Values estimated by a neural network for real and hypothetical materials (not first-principles results)

| Compound | Symmetry | System | Functional | Remark | Result |
|---|---|---|---|---|---|
| MgPtIn₂O₆ | R3̄, No. 148 | - | ML-r2SCAN meta-GGA | - | total (electronic + ionic) dielectric constant 11.8 |
| TiMg₈Ge₇As₁₆ | I4̄2d, No. 122 | - | ML-r2SCAN and r2SCAN+rVV10 | - | ε_inf 10.1 |
| Ta₂Ag₂SrO₇ | Immm, No. 71 | - | ML-r2SCAN meta-GGA | without LO-TO splitting | highest optical phonon frequency at Γ 852 1/cm |
| (Y,Po)Ox-inserted amorphous SiO₂/HfO₂ (inserted cations: 75% Y, 25% Po) | - | - | ML-r2SCAN meta-GGA | a learned potential made the glass; this method failed a lab check; the HfO2 is largely crystalline | Vth shift -0.684 V |
| B₂TiO₅ | Pnma, No. 62 | - | ML-r2SCAN meta-GGA | - | total (electronic + ionic) dielectric constant 10.8 |
| LiLaAl | Imma | - | ML-r2SCAN meta-GGA | - | estimated Eg 0.00 eV |
| MoS₂(0001) (R3m) deposited on AlGaAs₂(100) (P4̄m2) [zincblende (110)] | - | - | ML-r2SCAN+rVV10 with HSE06 band edges | - | hole barrier from MoS₂ into AlGaAs₂ -0.21 eV |
| MgCaSbI | R3̄m, No. 166 | - | ML-r2SCAN+rVV10 | - | valence-band hole effective mass 0.93 mₑ |
| amorphous SiO2/HfO2 with an oxide layer of 75% Sr and 25% Ba | - | - | ML-r2SCAN meta-GGA | a learned potential made the glass; this method failed a lab check; the HfO2 is largely crystalline | Vth shift -1.231 V |
| (Ga₂O₃)₀.₃₅₁(GeO₂)₀.₄₃₂(SiO₂)₀.₂₁₆ glass | - | - | ML-r2SCAN+rVV10 | a learned potential made the glass | Young's modulus 78 GPa |
| CuGaBPO6 | Cc | - | ML-HSE06 hybrid DFT | - | estimated Eg 3.51 eV |
| Fm-3m CdF2(110) on Pnma P2O5(100) | - | - | ML-r2SCAN+rVV10 with HSE06 band edges | - | hole barrier from CdF₂ into P₂O₅ 2.46 eV |
| RuZr (100) surface | Cm, No. 8 | - | ML-r2SCAN meta-GGA | - | surface energy 2.07 J/m² |
| C₇₈Si₁₀N₇H₅ glass (3.173 g/cc) | - | - | ML-r2SCAN+rVV10 | a learned potential made the glass | Young's modulus 544 GPa |
| Ni alloyed with Si (T = 550 K) | - | - | ML-r2SCAN meta-GGA | - | ΔG_seg at grain boundaries -0.41 eV |
| Au | - | Al in dilute solid solution | ML-r2SCAN meta-GGA | - | impurity solution energy relative to its pure element -0.82 eV |
| ZnIr₂Co (0001) surface | P6̄m2, No. 187 | - | ML-r2SCAN meta-GGA | - | surface energy 1.90 J/m² |
| Ru₄Nb₅Ta₄Pa₂La | P4/mmm, No. 123 | - | ML-r2SCAN meta-GGA | - | bulk elastic modulus 154 GPa |
| Sr(NO3)2 | Pa-3 | C on O's site | ML-HSE06 hybrid DFT | further charges may be stable | (−/0) charge transition level above the VBM 4.34 eV |
| PbTlHf (310) surface | P4/mbm, No. 127 | - | ML-r2SCAN+rVV10 | - | workfunction 3.99 eV |
| K₀.₅Na₀.₅TaO₃–BaTi₀.₂₅Ge₀.₇₅O₃ heterointerface, coherently strained to (001)-oriented Ba₀.₅Pb₀.₅Zr₀.₅Ge₀.₅O₃ | - | - | an ML model of a dielectric-dependent hybrid with spin–orbit coupling | this method failed a lab check | hole barrier from K₀.₅Na₀.₅TaO₃ into BaTi₀.₂₅Ge₀.₇₅O₃ -0.23 eV |
| Nb | Im-3m | dilute Mg solute | ML-r2SCAN meta-GGA | - | impurity solution energy relative to its pure element 0.73 eV |
| BiGa₂Nb₂RbF₁₆ (001) surface | Pnma, No. 62 | - | ML-r2SCAN meta-GGA | - | surface energy 0.12 J/m² |
| W₃Zn₂Se₆S₂ | P4/nbm, No. 125 | - | ML-r2SCAN+rVV10 | - | average lattice thermal conductivity κL at 300 K without isotope scattering (Boltzmann transport equation, r2SCAN) 15.0 W/mK |
| B₂O₃–La₂O₃ glass (95 mol% B₂O₃, 5 mol% La₂O₃) | - | - | ML-r2SCAN with HSE06's shift | a learned potential made the glass; this method failed a lab check | estimated Tauc gap energy ET 7.29 eV |
| NaTaO₃–Ba₀.₅Sr₀.₅HfO₃ heterointerface, coherently strained to (001)-oriented SrZr₀.₅Sn₀.₅O₃ | - | - | an ML model of a dielectric-dependent hybrid with spin–orbit coupling | this method failed a lab check | hole barrier from NaTaO₃ into Ba₀.₅Sr₀.₅HfO₃ 0.41 eV |
| La5Nb2Th3AsO8Te | P4mm | - | ML-HSE06 hybrid DFT | - | estimated Eg 0.00 eV |
| Dy₂PrK₃Se₆ | C2/m, No. 12 | T = 300 K | ML-r2SCAN+rVV10 | - | lattice thermal conductivity κ_pure of isotopically pure material 2.89 W/mK |
| B2O3 | R3 | O migration by the vacancy mechanism, charge: 3, path: the easiest | ML-r2SCAN on a learned potential's paths | - | barrier height for migration 0.97 eV |
| LaAlO₃–KTaO₃ heterointerface, coherently strained to (001)-oriented KTa₀.₅Sb₀.₅O₃ | - | - | an ML model of a dielectric-dependent hybrid with spin–orbit coupling | this method failed a lab check | hole barrier from LaAlO₃ into KTaO₃ 0.21 eV |
| Ga₄ZnAg₃Ba₂ (001) surface | P4̄m2, No. 115 | - | ML-r2SCAN meta-GGA | - | r²SCAN adsorption energy of NH₃ -0.67 eV |
| amorphous Sn69W24Ge7 oxide | - | - | ML-r2SCAN+rVV10 | a learned potential made the glass | ΔE_form -1.84 eV per atom |